Learned estimates of DFT results for materials that may not exist (not first-principles results).

We ran ML-r2SCAN on Cs2Ag6Bi3F23 [Pm] and found that its electron DOS effective mass is 7.2 m_e.

When NaTl2ScI6 [R3] is calculated with ML-r2SCAN+rVV10, the electron DOS effective mass is 8.6 m_e.

When CsK(O2)Au [Cm] is calculated with ML-r2SCAN+rVV10, the electron DOS effective mass is 7.9 m_e.

We ran ML-r2SCAN on Li3Mg2Nb3SnO12 [C2] and found that its electron DOS effective mass is 6.7 m_e.

We ran ML-r2SCAN+rVV10 on K5AgO2Te [P4/mmm] and found that its electron DOS effective mass is 1.54 m_e.

When MnGaAsO4 [Cmc2_1] is calculated with ML-r2SCAN+U, the electron DOS effective mass is 1.03 m_e.

When Mg2In3TiS8 [R-3m] is calculated with ML-r2SCAN, the electron DOS effective mass is 1.42 m_e.

When Rb2YBiTe4 [P2/m] is calculated with ML-r2SCAN+rVV10, the electron DOS effective mass is 0.57 m_e.

We ran ML-r2SCAN on Ba2La2ZnCr2O12 [R-3] and found that its electron DOS effective mass is 10.7 m_e.

When FrRbPuO4 [Ccce] is calculated with ML-r2SCAN+U, the electron DOS effective mass is 5.6 m_e.

We ran ML-r2SCAN on Na2TlCrF6 [Pnma] and found that its electron DOS effective mass is 3.9 m_e.

When Na2PO2N [Cmc2_1] is calculated with ML-r2SCAN, the electron DOS effective mass is 0.48 m_e.

When C18H30Cl2N6O8 [P-1] is calculated with ML-r2SCAN+rVV10, the electron DOS effective mass is 8.5 m_e.

When MgScO(AsO4) [C2/c] is calculated with ML-r2SCAN, the electron DOS effective mass is 0.54 m_e.

When La2GaH9 [R-3m] is calculated with ML-r2SCAN, the electron DOS effective mass is 1.87 m_e.

When Na2YAlS4 [Imm2] is calculated with ML-r2SCAN+rVV10, the electron DOS effective mass is 0.76 m_e.